formula, space group, theory, remark, result
trigonal Ac2Sn2Te5, "P-3m1, #164", ML-r2SCAN+rVV10, -, electron band mass 0.4 mₑ
amorphous Mg-Ti-O (cation ratio Mg:Ti = 53:47), -, ML-r2SCAN+rVV10, a learned potential made the glass, density ρ 3.6 g/cm^3
orthorhombic Ca3Ta2RhO8, "P222_1, #17", ML-r2SCAN meta-GGA, -, G 60 GPa
a-SiO2/a-HfO2 heterostructure with a ternary oxide interlayer of 75 cation% Zr and 25 cation% Al, -, ML-r2SCAN meta-GGA, a learned potential made the glass; this method failed a lab check; the HfO2 is largely crystalline, gate threshold voltage shift -0.03 V
amorphous Te-Zn-Ti-Zr-O (cation ratio Te:Zn:Ti:Zr = 30:27:24:19), -, ML-r2SCAN+rVV10, a learned potential made the glass, density ρ 5.1 g/cm^3
rhombohedral Zn3MnCr8Se16 (10-11), "R3m, #160", an ML model of the study of adsorption in HSE06+D4 (starting from r2SCAN's structures), -, HSE06-D4 adsorption energy of CO -1.0 eV
tetragonal La2CeNiO6, "P4/mmm, #123", ML-r2SCAN+U, -, electron band mass 12 mₑ
Ag2BaS2(0001) grown on ScPt3(100), -, ML-r2SCAN+rVV10, this method failed a lab check, work of separation 2.0 J/m²